Estimates, from a fitted model

For each compound: ML-estimated atomic volume Ω [Å³]; ML-estimated Debye temperature [K]; ML-estimated formation enthalpy [eV/atom]
La4Tl4Br5 (C2/m) = 32.1, 145, -1.45
La2Ni7P4 = 14.49, 401, -0.89
BaLi4N2 = 15.20, 368, -0.48
Cu2V3Se4 = 17.24, 262, -0.64
Rb3SnPSe7 (No. 2) = 31.8, 143, -0.82
Ca2NaFeO3Se = 15.61, 386, -2.31
H6S2BiNO9 = 10.65, 293, -1.12
Rb2P2WO9 = 15.95, 303, -2.47
Ge2La5Sb2 (No. 64) = 31.1, 216, -1.11
Mn4SiReBr2O7 = 15.04, 336, -2.00
GaH4Rh3IFe2 = 11.54, 296, -0.22
LiB14O = 7.59, 1211, -0.45
Y3Fe4O4C3 = 11.95, 449, -1.63
NbO6PrSr2 = 14.69, 413, -3.33
CoP2Cl = 16.37, 437, -0.62
Eu31Ni20 = 27.6, 156, -0.19
KGdP2S7 = 24.2, 225, -1.07
SrSm2S4 = 24.5, 279, -2.39
Pt3CdNiO8 = 11.83, 331, -0.86
Ni5SnN2O10 = 10.21, 474, -1.09
BaIr1.8Ni0.2Si2 = 20.0, 276, -0.82
Be3In2PbSe7 = 23.1, 217, -0.71
K2FeS2O8 = 14.00, 382, -1.91
Sr0.9Ba0.1O2 = 14.55, 377, -2.23
Ti2As4H2O15 (No. 14) = 12.30, 429, -1.83
K3Bi(AsS4)2 = 27.3, 190, -0.67
SrGd2Si3O10 = 12.81, 448, -3.50
NbVH6C2NO5 = 9.59, 386, -1.22
BAl (Pm-3m) = 10.46, 712, -0.10
Ta2H15N6Br7 = 14.66, 195, -0.66
ZrC2S2O8F2 = 14.67, 282, -1.81
CsAl5O6 = 13.41, 555, -2.91